Estimates, from a fitted model

# ML-estimated formation enthalpy [eV/atom]; ML-estimated melting temperature T_m [K]; ML-estimated Debye temperature [K]
Be4SO7 is -2.61 1471 748
SnAu3 is -0.10 885 144
Cr10Ba3SeO20 is -2.43 1966 464
EuP2Fe5O12 is -2.22 1560 457
KYbCl4 is -2.49 947 185
Ir0.6365Rh0.0335Se2 is -0.39 1353 268
AlDy3 is -0.29 1392 198
Rh2FeGe is -0.41 1505 331